formula  theory  remark  result
orthorhombic Sr3P4(110) covered by cubic ZnS(110)  ML-r²SCAN+rVV10 with HSE06 band edges  -  barrier height for holes going from ZnS to Sr3P4 -1.49 eV
I4/mcm Ba3SiO5(112) on P42/nmc HfO2(001)  ML-r²SCAN+rVV10 with HSE06 band edges  -  barrier height for holes going from Ba3SiO5 to HfO2 3.79 eV
hexagonal MoTe2(0001) covered by monoclinic TiS3(001)  ML-r²SCAN+rVV10 with HSE06 band edges  -  barrier height for holes going from TiS3 to MoTe2 -0.49 eV
cubic Cu2O(111) covered by monoclinic PrNbO4(110)  ML-r²SCAN+rVV10 with HSE06 band edges  4f levels left out  barrier height for holes going from PrNbO4 to Cu2O -2.17 eV
tetragonal Cu2ZnSnS4(001) covered by orthorhombic Cu2MgSiS4(010)  ML-r²SCAN+rVV10 with HSE06 band edges  -  barrier height for holes going from Cu2MgSiS4 to Cu2ZnSnS4 -0.70 eV
I-42m Cu2CdSnTe4(101) on R-3 CaPdF6(01-12)  ML-r²SCAN+rVV10 with HSE06 band edges  -  barrier height for holes going from Cu2CdSnTe4 to CaPdF6 3.53 eV
P-3c1 Mg4Nb2O9(0001) on R-3m Bi2Te2S(0001)  ML-r²SCAN+rVV10 with HSE06 band edges  -  barrier height for holes going from Mg4Nb2O9 to Bi2Te2S -1.00 eV
cubic Rb3AuO(110) covered by cubic PbS(100)  ML-r²SCAN+rVV10 with HSE06 band edges  -  barrier height for holes going from PbS to Rb3AuO -0.18 eV
orthorhombic InS(101) covered by rhombohedral NaInSe2(01-12)  ML-r²SCAN+rVV10 with HSE06 band edges  -  barrier height for holes going from NaInSe2 to InS -0.82 eV
monoclinic SrSiO3(10-1) covered by orthorhombic Cu2ZnSiS4(010)  ML-r²SCAN+rVV10 with HSE06 band edges  -  barrier height for holes going from Cu2ZnSiS4 to SrSiO3 3.01 eV
hexagonal Si3N4(10-10) covered by cubic CaO(100)  ML-r²SCAN+rVV10 with HSE06 band edges  -  barrier height for holes going from CaO to Si3N4 -1.33 eV
hexagonal LiO(11-20) covered by trigonal La2O2S(01-11)  ML-r²SCAN+rVV10 with HSE06 band edges  -  barrier height for holes going from La2O2S to LiO 0.94 eV